Estimates, from a fitted model

Columns: ML-estimated highest phonon frequency [THz]; ML-estimated formation energy [eV atom⁻¹]
Dy0.96Ho0.04Co0.74Bi1.9: 5.81 -0.51
In0.48Ga0.52As: 7.65 -0.34
DyVS2O8: 36.9 -2.26
Tl2SiI6: 9.87 -0.54
Na2PdO2: 16.1 -1.30
La0.99Na0.01FeO3: 19.5 -2.85
TmSbO4: 23.4 -2.72
Cs2LiZr6MnN6: 18.7 -1.35